Properties predicted by machine learning:

We ran ML-r2SCAN meta-GGA on NbTi<sub>2</sub>Am<sub>2</sub>SbO<sub>12</sub> in P-1 (temperature: 300) and found that its direction-averaged phonon thermal conductivity of the isotopically pure crystal at 300 K from the Boltzmann transport equation with r2SCAN is 3.08 W/mK.
When a-Al<sub>2</sub>O<sub>3</sub> with a CuZr overlayer, interfacial oxygen 2 nm⁻² is calculated with ML-r2SCAN meta-GGA (remark: a learned potential made the glass), the unrelaxed work of separation is 3.10 J/m^2.
When Ca3In2Ag2Sn2Pd6 in Cmcm is calculated with ML-r2SCAN meta-GGA, the predicted bandgap is 0.00 eV.
When Y4PdAg5 in P4/mmm is calculated with ML-r2SCAN meta-GGA, the bulk modulus is 80 GPa.
We ran ML-r2SCAN meta-GGA on GaIn<sub>3</sub>Ti<sub>12</sub>B<sub>2</sub>N<sub>6</sub> in P-6 and found that its ΔE<sub>f</sub> is -1.27 eV atom⁻¹.
We ran ML-r²SCAN+rVV10 on a-ZrO<sub>2</sub>-TiO<sub>2</sub>-Al<sub>2</sub>O<sub>3</sub> (17.3 mol% TiO<sub>2</sub> and 8.1 mol% Al<sub>2</sub>O<sub>3</sub>, balance ZrO<sub>2</sub>) (remark: a learned potential made the glass) and found that its E is 140 GPa.
We ran ML-HSE06 hybrid DFT on Ag<sub>7</sub>Al<sub>3</sub>F<sub>16</sub> in Cmc2<sub>1</sub> and found that its predicted bandgap is 3.17 eV.
When Sn<sub>5</sub>Cs<sub>2</sub>O<sub>11</sub> in C2/m is calculated with ML-HSE06 hybrid DFT, the predicted bandgap is 3.83 eV.
We ran ML-r2SCAN meta-GGA on amorphous Zn45Si33Mo22 oxide (remark: a learned potential made the glass) and found that its DC dielectric constant is 9.0.
We ran ML-r²SCAN+rVV10 on BL VSiSe<sub>3</sub> (remark: this method failed a lab check) and found that its work of separation is 0.281 J/m^2.
When a substitutional Li impurity at the Zn site in SnZnAsP in I2<sub>1</sub>2<sub>1</sub>2<sub>1</sub> (defect formation energy minimized over growth conditions) is calculated with ML-r²SCAN with HSE06 band edges (remark: further charges may be stable), the formation energy with the Fermi level at midgap is 0.40 eV.
We ran ML-HSE06 hybrid DFT on amorphous Ge29S58Se13 (remark: a learned potential made the glass) and found that its predicted band gap excluding tail states is 2.94 eV.
When Zn<sub>5</sub>AgZr<sub>4</sub> in P4/mmm is calculated with ML-r2SCAN meta-GGA, the free-carrier plasma frequency is 2.84 eV.
We ran ML-r2SCAN meta-GGA on InPt<sub>2</sub>Dy<sub>2</sub> in Cmmm and found that its ΔE<sub>f</sub> is -1.18 eV atom⁻¹.
We ran ML-HSE06 hybrid DFT on Sn<sub>2</sub>PuS<sub>6</sub> in P-31m and found that its ΔE<sub>f</sub> is -0.82 eV atom⁻¹.
We ran ML-r²SCAN+rVV10 on Cu<sub>3</sub>Au(111) on a CaF<sub>2</sub>(111) (fluorite type) substrate (remark: this method failed a lab check) and found that its work of separation is 0.43 J/m^2.
We ran ML-r2SCAN meta-GGA on Co with Be in solid solution (450 K) and found that its free energy change per solute atom on segregation from the bulk to grain boundaries is -0.33 eV.
When a TaB<sub>2</sub>/ZnSe(001) stack is calculated with ML-r²SCAN with HSE06 band edges (remark: this method failed a lab check), the electron barrier height is 1.03 eV.
We ran ML-r2SCAN meta-GGA on a-Al<sub>2</sub>O<sub>3</sub>-MgO-SiO<sub>2</sub> (28.2 mol% Al<sub>2</sub>O<sub>3</sub> and 20.5 mol% SiO<sub>2</sub>, balance MgO) (remark: a learned potential made the glass) and found that its predicted gap with tail states is 3.93 eV.
When the interface between a-Ba<sub>0.7</sub>Lu<sub>0.3</sub>O<sub>1.59</sub>N<sub>0.18</sub> and GaN is calculated with ML-r²SCAN with hybrid band edges (remark: a learned potential made the glass; this method failed a lab check), the band offset CBM(Ba<sub>0.7</sub>Lu<sub>0.3</sub>O<sub>1.59</sub>N<sub>0.18</sub>) − CBM(GaN) is 1.06 eV.
When the (10-10) surface of Ti6MnAs2 in P-62m is calculated with ML-RPBE, the adsorption energy of atomic nitrogen at the GGA-RPBE level is -2.77 eV.
When a PdPb<sub>2</sub>/InGaP<sub>2</sub>(001) stack is calculated with ML-r2SCAN meta-GGA, the interfacial energy σ is 0.61 J/m^2.
When BL Ti<sub>3</sub>GeTe<sub>6</sub> is calculated with ML-r²SCAN+rVV10 (remark: this method failed a lab check), the work of separation is 0.343 J/m^2.
We ran ML-r²SCAN+rVV10 on a-Se<sub>79</sub>Sb<sub>12</sub>Ga<sub>9</sub> (remark: a learned potential made the glass) and found that its density ρ is 4.65 g cm⁻³.